ML-PBEsol predicts that Fe<sub>7</sub>Tc [P4/mmm] has an electrical resistivity at 300 K of 27.8 μΩ cm. ML-r²SCAN predicts that Ta2CoAs [P21/m] has an electrical resistivity at 300 K of 50 μΩ cm. ML-PBEsol predicts that AuNp [Cmcm] has an electrical resistivity at 300 K of 53 μΩ cm. ML-r²SCAN predicts that In<sub>3</sub>SnTe<sub>4</sub> [R-3m] has an electrical resistivity at 300 K of 66 μΩ cm. ML-r²SCAN gives Mg3WN4 [I4/mmm] an electrical resistivity at 300 K of 52 μΩ cm. ML-r²SCAN gives La<sub>2</sub>PtRh<sub>3</sub> [R-3m] an electrical resistivity at 300 K of 34.8 μΩ cm. ML-r²SCAN predicts that B<sub>4</sub>Ca<sub>2</sub>Rh<sub>5</sub> [Fmmm] has an electrical resistivity at 300 K of 45.1 μΩ cm. ML-PBEsol predicts that O<sub>23</sub>Sr<sub>4</sub>Ti<sub>14</sub> [Cmmm] has an electrical resistivity at 300 K of 83 μΩ cm.